Values estimated by a neural network for real and hypothetical materials

When α-Ga<sub>2</sub>O<sub>3</sub> (0001) covered by NbPd<sub>3</sub> is calculated with ML-r2SCAN meta-GGA, the interfacial energy is 0.97 J m⁻².